Estimated by a model fitted to DFT

Calculations on Fm-3m YSe(100) on Pnnm PtGe2(110) with estimated r2SCAN+rVV10 yield a work of separation of 1.57 J/m2.
With estimated r2SCAN+rVV10, we obtain for an YbSi2(11-21)/YGe(111) stack a work of separation of 2.18 J/m2.